Estimated by a model fitted to DFT

Crystal, Space group, System, Functional, Remark, Result
4H-SiC, P63mc, F_C-Be_i complex, ML-estimated HSE06, -, binding energy evaluated at mid-gap 0.85 eV
Si2N2O, Cmc21, substitutional Y on the Si site in the first coordination shell of Al occupying one Si site, ML-HSE06, -, binding energy (positive if they attract) (Al_Si(0) + Y_Si(0) → Al_Si–Y_Si(0)) 0.74 eV
monoclinic HfO2, -, Br_O substitutional defect as a nearest neighbour of a single La atom replacing Hf, ML-predicted HSE06, -, binding energy (positive if they attract) (Br_O(+1) + La_Hf(-1) → Br_O–La_Hf(0)) 0.67 eV
β-Ga2O3, -, extra Li atom between lattice sites adjacent to the V_O defect, ML-estimated HSE06, shallow levels aren't counted, location of ε(+3/+1) above the valence band edge 2.39 eV
alpha-BeO, -, silicon atom occupying a beryllium site beside a Hf_Be substitution, ML-estimated HSE06, shallow levels aren't counted, ε(+4/+2) − E_V 4.61 eV
InGaZnO4, P2/m, "W in place of one Ga atom beside substitutional Hf on the In sublattice, an ordered alloy", ML-HSE06, -, pair binding energy at total charge +3 -0.4 eV
diamond cubic Si, Fd-3m, interstitial Mn adjacent to Zn occupying one Si site, ML-predicted HSE06, shallow levels aren't counted, transition level for +1/0 relative to the VBM 0.43 eV
diamond-cubic Ge, Fd-3m, interstitial K as a nearest neighbour of Si substituting for Ge, ML-HSE06, -, binding energy in the neutral charge state 0.03 eV
Al2O3, R-3c, "N migration by the interstitial mechanism, corundum, charge +1", surrogate r2SCAN, -, migration barrier 2.7 eV
bixbyite Y2O3, -, complex of As at an Y site and a Li_i interstitial, estimated HSE06, shallow levels aren't counted, transition level above valence band (+1/-1) 3.79 eV
bixbyite In2O3, -, nearest-neighbour configuration of Fe at a site normally held by In and the O interstitial, surrogate HSE06, shallow levels aren't counted, transition level below conduction band (+2/+1) 2.16 eV
rhombohedral lanthanum aluminate, -, "interstitial vanadium diffusion, charge state +5", ML-estimated HSE06, -, migration barrier 2.53 eV